Estimated by a model fitted to DFT

At the estimated r2SCAN+rVV10 level, I-42m V3S(110) on Fm-3m HfN(100) shows an ideal work of separation of 3.7 J m⁻².

According to estimated r2SCAN+rVV10, MgRh2O4(111) covered by Rb2Te(111) has an ideal work of separation of 1.3 J m⁻².

According to estimated r2SCAN+rVV10, BaSe(100) covered by MgCN2(01-12) has an ideal work of separation of 0.4 J m⁻².

According to estimated r2SCAN+rVV10, Pd3S(001) covered by V2GaC(0001) has an ideal work of separation of 4.1 J m⁻².

At the estimated r2SCAN+rVV10 level, P63/mmc Ho(0001) on P6/mmm HfB2(0001) shows an ideal work of separation of 4.7 J m⁻².

At the estimated r2SCAN+rVV10 level, P63/mmc Pm(0001) on R3m MoS2(0001) (remark: this method failed a lab check: work of separation) shows an ideal work of separation of 1.7 J m⁻².

According to estimated r2SCAN+rVV10, rhombohedral Ga2O3(01-12) covered by MgAu(100) (remark: this method failed a lab check: work of separation) has an ideal work of separation of 2.1 J m⁻².

According to estimated r2SCAN+rVV10, TlBiS2(10-11) covered by TiAl(110) (remark: this method failed a lab check: work of separation) has an ideal work of separation of 1.7 J m⁻².

According to estimated r2SCAN+rVV10, Im-3m Ta(110) on F-43m TiPtGe(110) (remark: this method failed a lab check: work of separation) has an ideal work of separation of 4.2 J m⁻².

At the estimated r2SCAN+rVV10 level, ThOS(001) covered by Bi2Al4O9(001) shows an ideal work of separation of 0.5 J m⁻².

At the estimated r2SCAN+rVV10 level, Fd-3m LuIr2(111) on P-3m1 Ag2BaS2(0001) (remark: this method failed a lab check: work of separation) shows an ideal work of separation of 2.4 J m⁻².

At the estimated r2SCAN+rVV10 level, VIr3(111) covered by Pd7Se2(100) shows an ideal work of separation of 3.5 J m⁻².